Task: estimate the ML-r2SCAN+rVV10 result for SbAl$_{2}$VN$_{4}$ (I$\bar{4}$2m).
Answer: rigidity modulus 59 GPa

Task: estimate the ML-HSE06+SOC result for the interface of In$_{0.625}$Al$_{0.375}$As$_{0.625}$Sb$_{0.375}$ with GaSb$_{0.375}$As$_{0.625}$, pseudomorphic on InAs(110) (remark: this method failed a lab check).
Answer: valence band lineup (In$_{0.625}$Al$_{0.375}$As$_{0.625}$Sb$_{0.375}$ measured from GaAs$_{0.625}$Sb$_{0.375}$) -0.29 eV

Task: estimate the ML-r2SCAN meta-GGA result for the (110) surface of Al2SiSe (I-42d).
Answer: ionization energy 5.28 eV

Q: What does an ML model of a dielectric-dependent hybrid+SOC give for the interface of KNb$_{0.5}$Ta$_{0.5}$O$_{3}$ with potassium niobate, pseudomorphic on KTa$_{0.25}$Sb$_{0.75}$O$_{3}$(001) (remark: this method failed a lab check)?
A: The valence band lineup (KTa$_{0.5}$Nb$_{0.5}$O$_{3}$ measured from KNbO$_{3}$) is -0.09 eV.